Machine-learning estimates, not calculations

ML-predicted HSE06 hybrid DFT run on BN [F-43m], Ta on B's site next to a vacancy of N (remark: shallow levels aren't counted) finished: trap level Et − Ev (2+/1+) = 2.09 eV
surrogate HSE06 hybrid DFT run on sapphire (alumina), nickel–nickel complex (Ni_{i}–Ni_{Al}) (remark: shallow levels aren't counted) finished: trap level Et − Ev (0/1-) = 4.72 eV